## Li2ZnS2 (P42/nmc)
ML-r²SCAN results
ε(0): 10

## non-crystalline Te0.79Hf0.21O2
ML-r²SCAN results
remark: a learned potential made the glass
DC dielectric constant: 19

## CuYOTe (1 0 1) surface (P4/nmm, no. 129), from the bulk band edges
ML-HSE06 results
ionization energy: 4.3 eV

## LiF (100) [Fm-3m]/InSb (110) [F-43m] heterointerface
ML-r²SCAN+rVV10 with HSE06 band edges results
VBO (LiF relative to InSb): -5.1 eV